Q: What does ML-r2SCAN meta-GGA give for tetragonal BaMg2PdLi (space group P4/mmm)?
A: The absorption of a small sphere in water (700 to 1350 nm) is 11 μm²/μm³.

Task: estimate the ML-r2SCAN meta-GGA result for trigonal TiHfAg2Sn2 (space group P3m1).
Answer: absorption of a small sphere in water (700 to 1350 nm) 4.4 μm²/μm³

Task: estimate the ML-r2SCAN meta-GGA result for tetragonal RuY4 (space group I4/m).
Answer: absorption of a small sphere in water (700 to 1350 nm) 6.7 μm²/μm³

Task: estimate the ML-r2SCAN meta-GGA result for tetragonal Ca2PtIn8 (space group P4/mmm).
Answer: absorption of a small sphere in water (700 to 1350 nm) 2.7 μm²/μm³

Q: What does ML-r2SCAN meta-GGA give for orthorhombic Co5NiCu6 (space group Immm)?
A: The absorption of a small sphere in water (700 to 1350 nm) is 3.9 μm²/μm³.

Q: What does ML-r²SCAN+rVV10 give for rhombohedral NSrPdAl (space group R3m)?
A: The absorption of a small sphere in water (700 to 1350 nm) is 9 μm²/μm³.

Task: estimate the ML-r2SCAN meta-GGA result for trigonal ScMgPd2 (space group P-3m1).
Answer: absorption of a small sphere in water (700 to 1350 nm) 5.4 μm²/μm³

Task: estimate the ML-r2SCAN meta-GGA result for monoclinic NiTeSe3 (space group C2/m).
Answer: absorption of a small sphere in water (700 to 1350 nm) 4.9 μm²/μm³

Q: What does ML-r2SCAN meta-GGA give for tetragonal SmY2Al12Fe5Rh (space group P4/mbm)?
A: The absorption of a small sphere in water (700 to 1350 nm) is 5.2 μm²/μm³.

Task: estimate the ML-r2SCAN meta-GGA result for tetragonal TaNbSn (space group P4/nmm).
Answer: absorption of a small sphere in water (700 to 1350 nm) 4.4 μm²/μm³

Q: What does ML-r2SCAN meta-GGA give for tetragonal Sr2CuN2 (space group I4/mmm)?
A: The absorption of a small sphere in water (700 to 1350 nm) is 10 μm²/μm³.

Task: estimate the ML-r2SCAN meta-GGA result for monoclinic CuNbTe2 (space group P2_1/m).
Answer: absorption of a small sphere in water (700 to 1350 nm) 4.8 μm²/μm³

Task: estimate the ML-r2SCAN meta-GGA result for RhGaSi2 (space group Cmcm).
Answer: absorption of a small sphere in water (700 to 1350 nm) 4.1 μm²/μm³

Task: estimate the ML-r2SCAN meta-GGA result for orthorhombic ScPd (space group Pnma).
Answer: absorption of a small sphere in water (700 to 1350 nm) 6.1 μm²/μm³

Q: What does ML-r2SCAN meta-GGA give for LaAlGe (space group P-6m2)?
A: The absorption of a small sphere in water (700 to 1350 nm) is 5.3 μm²/μm³.

Task: estimate the ML-r2SCAN meta-GGA result for monoclinic MgV5 (space group C2/m).
Answer: absorption of a small sphere in water (700 to 1350 nm) 4.0 μm²/μm³

Q: What does ML-r2SCAN meta-GGA give for orthorhombic Tb21YMg5Al3In (space group Imm2)?
A: The absorption of a small sphere in water (700 to 1350 nm) is 5.2 μm²/μm³.

Task: estimate the ML-r²SCAN+U result for rhombohedral Ag3SrF7 (space group R-3m).
Answer: absorption of a small sphere in water (700 to 1350 nm) 16 μm²/μm³

Task: estimate the ML-r2SCAN meta-GGA result for rhombohedral BaRh3Si7 (space group R-3c).
Answer: absorption of a small sphere in water (700 to 1350 nm) 4.0 μm²/μm³

Q: What does ML-r2SCAN meta-GGA give for TiCuAuAl (space group Amm2)?
A: The absorption of a small sphere in water (700 to 1350 nm) is 4.9 μm²/μm³.

Task: estimate the ML-r2SCAN meta-GGA result for CaNi2Pd (space group P63/mmc).
Answer: absorption of a small sphere in water (700 to 1350 nm) 5.5 μm²/μm³

Q: What does ML-r2SCAN meta-GGA give for orthorhombic TiTa2Sn (space group Cmcm)?
A: The absorption of a small sphere in water (700 to 1350 nm) is 4.7 μm²/μm³.

Q: What does ML-r2SCAN meta-GGA give for YMg4Ge2 (space group P42/mnm)?
A: The absorption of a small sphere in water (700 to 1350 nm) is 5.0 μm²/μm³.

Task: estimate the ML-r2SCAN meta-GGA result for tetragonal Y4Co3SiGeIr3 (space group P-4m2).
Answer: absorption of a small sphere in water (700 to 1350 nm) 4.8 μm²/μm³

Task: estimate the ML-r²SCAN+rVV10 result for Zr4As3 (space group I-43d).
Answer: absorption of a small sphere in water (700 to 1350 nm) 5.0 μm²/μm³

Q: What does ML-r2SCAN meta-GGA give for orthorhombic CeOs2RhB2 (space group Cmmm)?
A: The absorption of a small sphere in water (700 to 1350 nm) is 4.2 μm²/μm³.

Q: What does ML-r2SCAN meta-GGA give for Sr3BaPd8 (space group P-4m2)?
A: The absorption of a small sphere in water (700 to 1350 nm) is 4.5 μm²/μm³.

Task: estimate the ML-r2SCAN meta-GGA result for orthorhombic Y2Ru2Ga (space group Pmm2).
Answer: absorption of a small sphere in water (700 to 1350 nm) 4.2 μm²/μm³

Task: estimate the ML-r2SCAN meta-GGA result for orthorhombic Ni7Ag (space group Pmmm).
Answer: absorption of a small sphere in water (700 to 1350 nm) 3.5 μm²/μm³

Task: estimate the ML-r2SCAN meta-GGA result for Sr3In3GePd9Pt2 (space group P3m1).
Answer: absorption of a small sphere in water (700 to 1350 nm) 5.9 μm²/μm³

Q: What does ML-r2SCAN meta-GGA give for rhombohedral Al8BC5 (space group R-3m)?
A: The absorption of a small sphere in water (700 to 1350 nm) is 14 μm²/μm³.

Task: estimate the ML-r2SCAN meta-GGA result for orthorhombic Fe2N3 (space group Imm2).
Answer: absorption of a small sphere in water (700 to 1350 nm) 4.7 μm²/μm³